Estimated by a model fitted to DFT

A pair made of a K interstitial and a Si substitutional on N in w-AlN was studied in estimated hybrid DFT (HSE06), where its binding energy (positive if they attract) (between neutral defects) equals 4.03 eV.
A pair made of a Cr interstitial and a N substitutional on C in 4H-SiC (P6_3mc, hexagonal) was studied in ML-predicted hybrid DFT (HSE06), where its binding energy (positive if they attract) (Fermi level at the valence band's top) equals -1.02 eV.
A pair made of a W substitutional on In and a Re substitutional on Ga in CuAu-I ordered InGaAs2 (atomically ordered alloy) was studied in estimated hybrid DFT (HSE06) (remark: shallow levels aren't counted), where its transition level above valence band (+3/+2) equals 0.06 eV.
A pair made of substitutional Ga and substitutional Al in diamond cubic Si was studied in ML-hybrid DFT (HSE06), where its binding energy (positive if they attract) (Al_Si(-1) + Ga_Si(-1) + h⁺ → Al_Si–Ga_Si(-1)) equals 0.19 eV.
Diffusion of interstitial Ru in Al2 O3 (C2/m, monoclinic) (θ-phase, charge state 0) was studied in surrogate DFT (r2SCAN), where its migration barrier equals 0.61 eV.
Within ML-estimated hybrid DFT (HSE06), a pair made of a vanadium interstitial and a Fe substitutional on Cu in Cu2 O1 (Pn-3m, cubic) is found to have a binding energy (positive if they attract) (Fe_Cu(0) + vanadium_i(+1) → Fe_Cu–vanadium_i(+1)) of 0.82 eV.
Within surrogate DFT (r2SCAN), Ni migration by the vacancy mechanism in TaC (Fm-3m) (rock-salt, on Ta's site, paired with a vacancy of Ta) is found to have a migration barrier of 4.08 eV.
Within ML-hybrid DFT (HSE06), a pair made of a Cu interstitial and a Zn substitutional on Si in hafnon (HfSiO4) (remark: shallow levels aren't counted) is found to have a transition level above valence band (+1/0) of 1.32 eV.
A pair made of an Y substitutional on Hf and a Nb substitutional on Hf in o-HfO2 (Pca2_1, orthorhombic) was studied in ML-hybrid DFT (HSE06), where its binding energy (positive if they attract) (between neutral defects) equals 3.51 eV.
Pt on Ge's site next to Sb on Si's site in zinc-blende SiGe (F-43m) (an ordered alloy) was studied in estimated hybrid DFT (HSE06) (remark: shallow levels aren't counted), where its transition level above valence band (+1/0) equals 0.35 eV.
Within surrogate hybrid DFT (HSE06), Nb on Ga's site next to Sc on Ga's site in wurtzite GaN (P63mc) (remark: shallow levels aren't counted) is found to have a transition level above valence band (+2/+1) of 2.07 eV.
In on Si's site next to Si on N's site in beta-Si3N4 (P63/m) was studied in surrogate hybrid DFT (HSE06), where its binding energy (positive if they attract) (In_Si(-1) + Si_N(-1) → In_Si–Si_N(-2)) equals -0.49 eV.
Within ML-hybrid DFT (HSE06), interstitial C next to interstitial Fe in bixbyite In2O3 (Ia-3) (remark: shallow levels aren't counted) is found to have a transition level above valence band (+6/+4) of 0.98 eV.
A pair made of a Mg substitutional on Sr and a Ga substitutional on Sr in tetragonal SrTiO3 was studied in ML-hybrid DFT (HSE06) (remark: shallow levels aren't counted), where its transition level above valence band (+1/-1) equals 3.19 eV.
Within ML-hybrid DFT (HSE06), Cu on Al's site next to interstitial O in rhombohedral LaAlO3 (R-3c) (remark: shallow levels aren't counted) is found to have a transition level above valence band (+1/0) of 0.73 eV.
A pair made of a Ca substitutional on Si and a Be substitutional on Si in low quartz (SiO2) was studied in estimated hybrid DFT (HSE06), where its binding energy (positive if they attract) (Be_Si(-2) + Ca_Si(-2) → Be_Si–Ca_Si(-4)) equals -2.41 eV.
Within ML-hybrid DFT (HSE06), a pair made of a Nb substitutional on Zn and a Cl substitutional on O in wurtzite ZnO (P6_3mc, hexagonal) is found to have a binding energy (positive if they attract) (between neutral defects) of -0.66 eV.
Within ML-estimated DFT (r2SCAN), vacancy-mediated Nb diffusion on the Ca sublattice in Ca1 F2 (Fm-3m, cubic) (fluorite-type, charge state +1) is found to have a migration barrier of 2.9 eV.
A pair made of a Li interstitial and a H interstitial in Hf1 O4 Zr1 (Pc, monoclinic) (atomically ordered alloy) was studied in ML-estimated hybrid DFT (HSE06), where its binding energy (positive if they attract) (between neutral defects) equals 2.93 eV.
Within surrogate hybrid DFT (HSE06), a pair made of a W substitutional on Zr and a Si substitutional on O in monoclinic ZrO2 (P2_1/c, monoclinic) (remark: shallow levels aren't counted) is found to have a transition level above valence band (0/-1) of 3.68 eV.
Within ML-predicted DFT (r2SCAN), diffusion of interstitial Ag in C (Fd-3m, cubic) (diamond-cubic, charge state 0) is found to have a migration barrier of 1.78 eV.
As on O's site next to interstitial H in InGaZnO4 (P2/m) (an ordered alloy) was studied in ML-hybrid DFT (HSE06), where its binding energy (positive if they attract) (As_O(0) + H_i(+1) → As_O–H_i(+1)) equals 0.26 eV.
Within ML-predicted hybrid DFT (HSE06), a pair made of a Ga monovacancy and an Ag substitutional on Ga in monoclinic Ga2O3 is found to have a binding energy (positive if they attract) (Fermi level at the host's own trapped hole's level) of 1.05 eV.
Within ML-hybrid DFT (HSE06), a pair made of a Sn substitutional on Si and a Se substitutional on N in N2 O1 Si2 (Cmc2_1, orthorhombic) (remark: shallow levels aren't counted) is found to have a transition level above valence band (-1/-3) of 6.18 eV.
Within ML-predicted hybrid DFT (HSE06), a pair made of a Li interstitial and antisite N on the B sublattice in h-BN is found to have a binding energy (positive if they attract) (between neutral defects) of 2.69 eV.
Within ML-predicted hybrid DFT (HSE06), a pair made of a Fe substitutional on W and a Fe substitutional on W in 2H-WSe2 (P6_3/mmc, hexagonal) (remark: shallow levels aren't counted) is found to have a transition level above valence band (0/-2) of 1.1 eV.
Within ML-estimated hybrid DFT (HSE06), interstitial Be next to interstitial Co in ZrSiO4 (I41/amd) (remark: shallow levels aren't counted) is found to have a transition level above valence band (+5/+4) of 0.35 eV.
Within surrogate hybrid DFT (HSE06), a pair made of a Be interstitial and a Sn substitutional on Mg in B1 MgO (remark: shallow levels aren't counted) is found to have a transition level below conduction band (-1/-2) of 0.11 eV.
Within surrogate hybrid DFT (HSE06), a pair made of a Fe interstitial and a Mg substitutional on Ge in tetragonal GeO2 (remark: shallow levels aren't counted) is found to have a transition level above valence band (+2/+1) of 0.54 eV.